Surrogate-model predictions

With ML-predicted HSE06, we obtain for Mg at a site normally held by Si and the Mg_Zr substitutional defect on neighbouring sites in zircon, ZrSiO4 (remark: shallow levels aren't counted) a charge transition level (0/-1) below the conduction band minimum of 5.2 eV.
With ML-HSE06, we obtain for hafnium on the gallium site beside copper in place of one gallium atom in zinc-blende GaAs in F-43m (remark: shallow levels aren't counted) a transition level below conduction band (0/-1) of 1.12 eV.
With ML-estimated HSE06, we obtain for tin on the silicon site next to a missing oxygen atom in hafnon, HfSiO4 (remark: shallow levels aren't counted) a CBM-referenced depth of ε(0/-2) of 1.53 eV.
With ML-estimated HSE06, we obtain for a nearest-neighbor pair of interstitial O and a Na_i interstitial in baddeleyite (ZrO2) (remark: shallow levels aren't counted) a ε(+1/-1) measured down from the conduction band edge of 3.04 eV.
Calculations on one Na atom in place of a host Cd atom and Ni at an interstitial site on neighbouring sites in zinc-blende CdTe in F-43m with estimated HSE06 (remark: shallow levels aren't counted) yield a depth of the +1/0 level below the CBM of 0.82 eV.
Calculations on Sn on Si's site next to a vacancy of Si in α-quartz SiO2 with ML-predicted HSE06 (remark: shallow levels aren't counted) yield a CBM-referenced depth of ε(+1/0) of 6.76 eV.
With surrogate HSE06, we obtain for an interstitial Cu atom and the N_i defect side by side in germanium (remark: shallow levels aren't counted) a CBM-referenced depth of ε(+1/0) of 0.66 eV.
Calculations on a nearest-neighbor pair of Ta replacing an Al atom and a Ge atom occupying an Al site in α-Al2O3 in R-3c with ML-HSE06 (remark: shallow levels aren't counted) yield a 0/-1 transition level relative to the CBM (downward) of 1.82 eV.
With estimated HSE06, we obtain for substitutional Hf on the Be site as a nearest neighbour of a single O vacancy in wurtzite BeO in P63mc (remark: shallow levels aren't counted) a +1/0 level below the conduction band minimum of 3.42 eV.
Calculations on P in place of one O atom paired with Sn on the Hf site in monoclinic HfO2 with ML-estimated HSE06 (remark: shallow levels aren't counted) yield a depth of the -1/-3 level below the CBM of 0.75 eV.
With ML-estimated HSE06, we obtain for the In-on-Si substitution as a nearest neighbour of the O_i defect in β-Si3N4 (remark: shallow levels aren't counted) a transition level below conduction band (+1/0) of 5.63 eV.
With estimated HSE06, we obtain for a single Br atom replacing Si directly beside the F interstitial in zinc-blende SiGe (an ordered alloy) (remark: shallow levels aren't counted) a +2/0 thermodynamic level below the CBM of 0.62 eV.
With ML-HSE06, we obtain for Si on Ge's site next to Te on O's site in quartz-type GeO2 (remark: shallow levels aren't counted) a transition level below conduction band (+2/+1) of 4.13 eV.
Calculations on the Fe-on-Al substitution immediately neighbouring Li at a site normally held by Al in wurtzite AlN with ML-HSE06 (remark: shallow levels aren't counted) yield a depth of the 0/-1 level below the CBM of 4.46 eV.
Calculations on Re on the Mo sublattice with interstitial C as its nearest neighbour in 2H-MoS2 in P63/mmc with ML-predicted HSE06 (remark: shallow levels aren't counted) yield a +1/0 thermodynamic level below the CBM of 0.76 eV.
With estimated HSE06, we obtain for the P_Hf-V_Zr complex in Hf0.5Zr0.5O2 in hafnia's polar orthorhombic form, with Hf and Zr in alternate (001) planes (remark: shallow levels aren't counted) a ε(0/-3) measured down from the conduction band edge of 3.91 eV.
With ML-estimated HSE06, we obtain for a nearest-neighbor pair of a phosphorus atom occupying a tin site and a boron atom occupying a tin site in rutile SnO2 (remark: shallow levels aren't counted) a +2/+1 thermodynamic level below the CBM of 2.41 eV.
With ML-predicted HSE06, we obtain for a nearest-neighbor pair of a Be atom at an interstitial site and Cl at a C site in 4H-SiC in P63mc (remark: shallow levels aren't counted) a E_C − ε(+3/+2) of 1.55 eV.
With ML-predicted HSE06, we obtain for a complex of Ta at an In site and an extra, interstitial Li atom in In0.5Ga0.5As, with In and Ga in alternate (001) planes (the real alloy is mostly random) (remark: shallow levels aren't counted) a depth of the +2/+1 level below the CBM of 0.41 eV.
With ML-predicted HSE06, we obtain for Si at an interstitial site and Ag at a site normally held by Si on neighbouring sites in diamond cubic Si (remark: shallow levels aren't counted) a depth of the 0/-1 level below the CBM of 0.1 eV.
With ML-predicted HSE06, we obtain for Te at a site normally held by O in the first coordination shell of the O interstitial in wurtzite ZnO (remark: shallow levels aren't counted) a charge transition level (+2/+1) below the conduction band minimum of 1.69 eV.
Calculations on the nearest-neighbour configuration of an extra Cr atom between lattice sites and the Sn-on-Ga substitution in wurtzite GaN with ML-predicted HSE06 (remark: shallow levels aren't counted) yield a +4/+3 transition level relative to the CBM (downward) of 3.13 eV.
With ML-predicted HSE06, we obtain for a Cr_i interstitial beside a Lu atom occupying a B site in bulk hexagonal BN (remark: shallow levels aren't counted) a +2/+1 level below the conduction band minimum of 3.76 eV.
Calculations on W at a site normally held by Ca directly beside interstitial Ca in fluorite CaF2 with ML-HSE06 (remark: shallow levels aren't counted) yield a charge transition level (-1/-2) below the conduction band minimum of 0.59 eV.